compound	symmetry	case	theory	remark	result
monolayer HfSe2 supported on Ta2Se	-	-	ML-r2SCAN+rVV10 with HSE06 band edges	this method failed a lab check	electron barrier height 0.18 eV
Nb4FeCo	I422	(100) surface	ML-r²SCAN	-	WF 4.02 eV